- Ru5ZnP (#123): ML-r2SCAN meta-GGA phonon-limited resistivity at 300 K 34 μΩ cm
- Ta8Nb10As2C9 (P3): ML-GGA-PBEsol phonon-limited resistivity at 300 K 41 μΩ cm
- Ti5Pd4Cu (#47): ML-r2SCAN meta-GGA phonon-limited resistivity at 300 K 31 μΩ cm
- TaW3 (#123): ML-PBEsol+SOC phonon-limited resistivity at 300 K 4.6 μΩ cm
- Y4ScRh5 (#123): ML-r2SCAN meta-GGA phonon-limited resistivity at 300 K 8 μΩ cm
- BaCdIn (#12): ML-r2SCAN meta-GGA phonon-limited resistivity at 300 K 66 μΩ cm
- Ce2Cu2Ga3 (#63): ML-r2SCAN meta-GGA phonon-limited resistivity at 300 K 101 μΩ cm
- CaY2In9 (#123): ML-GGA-PBEsol phonon-limited resistivity at 300 K 15 μΩ cm
- La6NiZn5 (Immm): ML-GGA-PBEsol phonon-limited resistivity at 300 K 88 μΩ cm
- ScMg2Ir (Cmcm): ML-r2SCAN meta-GGA phonon-limited resistivity at 300 K 30 μΩ cm
- TbNiSi2 (#63): ML-r2SCAN meta-GGA phonon-limited resistivity at 300 K 18 μΩ cm
- AlRu3 (P-6m2): ML-r2SCAN meta-GGA phonon-limited resistivity at 300 K 19 μΩ cm